Estimated by a model fitted to DFT

We ran ML-predicted r²SCAN+rVV10 on CsCl-type LiTl(110)/cubic SrSe(100) (remark: this method failed a lab check: work of separation) and found that its separation work is 0.51 J m-2. When bcc Nb(110)/C40 TaGe$_{2}$(0001) is calculated with ML-predicted r²SCAN+rVV10, the separation work is 4.18 J m-2. When R3c BiFeO3(11-20) on Fm-3m LiBr(110) is calculated with ML-predicted r²SCAN+rVV10, the separation work is 1.05 J m-2. We ran ML-predicted r²SCAN+rVV10 on F-43m ScNiSb(110) on P-1 HfZrO4(101) [baddeleyite (-101)] and found that its separation work is 1.53 J m-2.